## Fe₂₄UZr₂Lu₄P₁₆ in Cm, No. 8
ML-DFT (r2SCAN) results
K0: 135 GPa

## SnAl₃Ba₂ in Pmm2, No. 25
ML-DFT (r2SCAN) results
K0: 41 GPa